Predictions of a model fitted to DFT for possibly hypothetical materials:

Within ML-r²SCAN, Hf6Mn16Al2FePd4 (P2/m) is found to have a Young's modulus (Y) of 170 GPa. Within ML-r2SCAN+rVV10, Al13 As1 P10 Te3 (P3) is found to have a Young's modulus (Y) of 106 GPa.